formula & space group & system & theory & remark & result \\
\hline
MgZnO (Mg fraction 0.3125)/Mg$_{0.25}$Cd$_{0.25}$Zn$_{0.5}$O heterojunction, strained to ZnO (0001) & - & - & ML-HSE06 + SOC & this method failed a lab check & CBO (Mg$_{0.25}$Cd$_{0.25}$Zn$_{0.5}$O relative to Mg$_{0.3125}$Zn$_{0.6875}$O) -0.68 eV \\
P-3m1 PdTe2(0001) on R-3m CuInO2(11-20), fit 2 & - & - & ML-r2SCAN+rVV10 with HSE06 band edges & this method failed a lab check & Schottky barrier to the conduction band 0.85 eV \\
tetragonal Ga$_{3}$ZnP$_{4}$ & I$\bar{4}$2m & - & ML-DFT (r2SCAN) & - & G 36.1 GPa \\
monoclinic IrV$_{40}$Te$_{32}$ & Pm & - & ML-DFT (r2SCAN) & - & predicted bandgap 0.00 eV \\
monoclinic RhCa$_{3}$N$_{3}$ & C2/m & - & ML-DFT (r2SCAN) & - & G 46.1 GPa \\
delafossite PtCoO$_{2}$ (0001) contact to orthorhombic ScAlN$_{2}$ (010) [wurtzite (10-10)] & - & - & ML-r2SCAN+rVV10 with HSE06 band edges & this method failed a lab check & Schottky barrier to the conduction band 2.63 eV \\
tetragonal NiIn$_{6}$ZnBa$_{2}$O$_{14}$ & P4/mmm & - & ML-DFT (r2SCAN) & - & CBM effective mass 2.27 m₀ \\
P-3m1 Ni2In3(01-11) on F-43m HoNiBi(110) & - & - & ML-r2SCAN+rVV10 & this method failed a lab check & work of separation (WoS) 1.83 J/m² \\
monoclinic ThMoO$_{4}$ & P2/m & - & ML-PBEsol+U & - & electronic dielectric constant 6.34 \\
β-Al$_{1.25}$In$_{0.5}$Ga$_{0.25}$O$_{3}$/β-AlIn$_{0.5}$Ga$_{0.5}$O$_{3}$ heterojunction, strained to β-In$_{0.25}$Ga$_{1.75}$O$_{3}$ (010) & - & - & an ML model of a dielectric-dependent hybrid + SOC & this method failed a lab check & VBO (β-Al$_{1.25}$In$_{0.5}$Ga$_{0.25}$O$_{3}$ relative to β-AlIn$_{0.5}$Ga$_{0.5}$O$_{3}$) -0.08 eV \\
hexagonal Pt$_{3}$Ca(10$\bar{1}$1) & P6$_{3}$/mmc & - & ML-RPBE & - & RPBE-calculated adsorption energy E$_{ads}$ for CO -2.01 eV \\
trigonal In$_{3}$CuNi & P3m1 & - & ML-r2SCAN+rVV10 & - & formation energy -0.13 eV per atom \\
rhombohedral HfPr$_{2}$LiNaSiO$_{8}$(11$\bar{2}$6) & R3 & - & ML-DFT (r2SCAN) & - & specific surface energy 1.19 J/m² \\
orthorhombic GaCo$_{3}$Ge$_{3}$ & F222 & - & ML-DFT (r2SCAN) & - & G 81 GPa \\
V$_{3}$W–a-Al$_{2}$O$_{3}$ interface & - & - & ML-DFT (r2SCAN) & a learned potential made the glass & unrelaxed interfacial separation energy per unit area 3.02 J/m² \\
tetragonal Ga$_{5}$Rh$_{4}$Mg(110) & P4/mmm & - & ML-RPBE & - & RPBE adsorption energy of H -0.19 eV \\
cubic HfPd$_{6}$O$_{8}$ & P4$_{3}$32 & - & ML-hybrid DFT (HSE06) & - & predicted bandgap 1.25 eV \\
tetragonal CsCP & I4/mmm & - & ML-DFT (r2SCAN) & without LO-TO splitting & ω$_{max}$(Γ) 1915 cm⁻¹ \\
Cd7ZnSe8 & F-43m & Se migration by the interstitial mechanism, path: the easiest & ML-HSE06 on a learned potential's paths & - & migration energy barrier 0.36 eV \\
amorphous Ti69Ni26Ca5 oxide & - & - & ML-DFT (r2SCAN) & a learned potential made the glass & static relative permittivity ε$_{r}$ 26.1 \\
amorphous Ga51Si40Ti9 oxide & - & - & ML-r2SCAN+rVV10 & a learned potential made the glass & material density 3.58 g/cm3 \\
orthorhombic NbMg$_{2}$LaN$_{4}$ & Pmn2$_{1}$ & carbon dopant on a nitrogen site, in the growth limit that most favours this defect & ML-r2SCAN with HSE06 band edges & further charges may be stable & formation energy for E$_{F}$ in the middle of the band gap 1.75 eV \\
interface between Yb$_{3}$Ge$_{5}$ and CdZnTe$_{2}$ (001) & - & - & ML-r2SCAN with HSE06 band edges & this method failed a lab check & Schottky barrier to the conduction band 0.23 eV \\
Tl2Cd5Se8 & I-4m2 & at 300 K & ML-r2SCAN+rVV10 & - & phonon thermal conductivity of the isotopically pure crystal 1.73 W/mK \\
rhombohedral Ge$_{4}$As$_{2}$Te$_{7}$ (0001)/monoclinic ScTaO$_{4}$ (110) junction & - & - & ML-r2SCAN+rVV10 & this method failed a lab check & work of separation (WoS) 0.34 J/m² \\
amorphous Si63P19B18 oxide & - & - & ML-r2SCAN+rVV10 & a learned potential made the glass & formation energy relative to the pure elements -2.75 eV per atom \\
cubic PdMgTe(331) & F$\bar{4}$3m & - & ML-DFT (r2SCAN) & - & workfunction 3.96 eV \\
orthorhombic Os$_{2}$ThB$_{2}$(111) & Fddd & - & ML-DFT (r2SCAN) & - & workfunction 3.25 eV \\
Ag (001) deposited on spinel-type MgAl$_{2}$O$_{4}$ (001) & - & - & ML-r2SCAN+rVV10 & this method failed a lab check & interfacial cleavage energy 0.66 J/m² \\
tetragonal FeCuSe$_{2}$(110) & P$\bar{4}$2m & from the bulk band edges & ML-DFT (r2SCAN) & - & ionisation energy 5.48 eV \\
Bi4Ge3O12 & I-43d & Ge vacancy, in the growth that favours it most & ML-r2SCAN with HSE06 band edges & further charges may be stable & formation energy for E$_{F}$ in the middle of the band gap 2.56 eV \\
cubic Rh$_{2}$S$_{3}$ & Fm$\bar{3}$m & - & ML-DFT (r2SCAN) & without LO-TO splitting & ω$_{max}$(Γ) 398 cm⁻¹ \\